None of the values below was calculated or measured; each is a machine-learned estimate of what the named method would yield. Some random noise has been added.

For polar orthorhombic hafnia-type ZrO2(110) covered first with 8.7e14 H atoms per square centimetre and then with Au(111) (remark: not checked against measurements), the estimated r2SCAN interfacial work of separation is about 0.2 J/m².
For Al3Sc(111) bonded to MgF2(110) (rutile structure) with Mn at 9.3 atoms per nm² in between (remark: not checked against measurements), the interfacial work of separation (both surfaces relaxed, impurity retained by the one that binds it more strongly) at the estimated r2SCAN level of theory is about 0.6 J/m².
Estimated work of separation after relaxation for the Cu(001)/B-ended aluminium diboride-type TaB2(0001) junction incorporating Cl impurities at 9.8e14 cm⁻² (remark: this method has passed no lab check, and failed one on pairs that react) (estimated r2SCAN+rVV10): 0.58 J/m².
Note on the Ir(111)/ZnTiO3(0001) (ilmenite structure) boundary decorated with Ti at a coverage of 0.31 ML (remark: this method failed a lab check: a work of adhesion's change between two substrates): work of separation after relaxation with estimated r2SCAN+rVV10 is 3.6 J/m2.
